Surrogate-model predictions

Compound, Space group, System, Theory, Result
β-Si3N4, -, Na on Si's site next to interstitial K, ML-HSE06, binding energy (positive if they attract) (Na_Si(-1) + K_i(+1) → Na_Si–K_i(0)) 1.59 eV
monoclinic ZrO2, -, S at an O site beside In on the Zr site, ML-HSE06, binding energy (positive if they attract) (Fermi level at mid-gap) 0.59 eV
rhombohedral LaAlO3, -, indium atom occupying an aluminum site next to substitutional lithium on the aluminum sublattice, ML-HSE06, binding energy for E_F pinned at the conduction band's bottom 0.03 eV
wurtzite GaN, -, Li_Ga-Lu_Ga complex, ML-HSE06, complex binding energy with E_F at mid-gap 0.16 eV
rock-salt MgO, -, P on the Mg sublattice as a nearest neighbour of interstitial C, estimated HSE06, pair binding energy (P_Mg(+1) + C_i(-1) → P_Mg–C_i(0)) 3.51 eV
HfO2, Pca21, Ca on Hf's site next to Lu on Hf's site, ML-HSE06, binding energy (attraction positive) for Ca_Hf(-2) + Lu_Hf(-1) → Ca_Hf–Lu_Hf(-3) -0.3 eV
α-Al2O3, R-3c, Hf_Al-Na_i pair, ML-estimated HSE06, "binding energy, neutral complex from neutral partners 2.16 eV"
zinc-blende CdTe, F-43m, P on the Cd site paired with a Fe_i interstitial, ML-estimated HSE06, binding energy at E_F = the valence band's top -0.19 eV
zinc-blende GaSb, -, complex of substitutional gallium on the antimony sublattice and an O_i interstitial, ML-estimated HSE06, binding energy (positive if they attract) (between neutral defects) 0.77 eV
cubic Y2O3, Ia-3, 1NN complex of Li occupying one Y site with an extra Fe atom between lattice sites, ML-HSE06, reaction energy gain for Li_Y(-2) + Fe_i(+2) → Li_Y–Fe_i(0) 2.34 eV
2H-WSe2, P63/mmc, Si_W-N_i pair, ML-HSE06, neutral complex dissociation energy 2.08 eV
wurtzite AlN, -, Si on Al's site next to Sn on Al's site, ML-HSE06, binding energy associated with Si_Al(-1) + Sn_Al(-1) → Si_Al–Sn_Al(-2) 1.04 eV
cubic BN, -, 1NN complex of an interstitial F atom with the Be-on-B substitution, surrogate HSE06, complex binding energy with E_F at the conduction band's bottom -0.48 eV
β-Ga2O3, C2/m, Na replacing a Ga atom next to Zn substituting for Ga, ML-predicted HSE06, binding energy associated with Na_Ga(-1) + Zn_Ga(-1) → Na_Ga–Zn_Ga(-2) -0.03 eV
bixbyite In2O3, Ia-3, nearest-neighbour configuration of an extra H atom between lattice sites and substitutional Ag on the In site, estimated HSE06, pair binding energy for a Fermi level at the host's own trapped hole's level 0.08 eV
silicon, -, "N atom occupying a Si site next to an extra, interstitial Cr atom", ML-predicted HSE06, binding energy when E_F lies at mid-gap 1.53 eV